Q: What does ML-DFT-r2SCAN give for a (20-1)-oriented Pt2CoTe4 surface [C2/m, monoclinic]?
A: The electron work function is 4.75 eV.

Q: What does ML-DFT-HSE06 give for Li at an interstitial site in calcium fluoride [Pnma, orthorhombic] (remark: further charges may be stable)?
A: The (0/+) charge transition level above the VBM is 8.88 eV.

Task: estimate the ML-DFT-r2SCAN result for amorphous Ga54Sn32Zr14 (remark: a learned potential made the glass; the modulus is about 15% above a fully relaxed glass's).
Answer: modulus of elasticity 64 GPa

Q: What does ML-r2SCAN+rVV10 with HSE06 band edges give for a Hf(10-11) [P63/mmc] contact on Sb2Se3(100) [Pnma] (remark: this method failed a lab check)?
A: The n-type barrier height is 0.48 eV.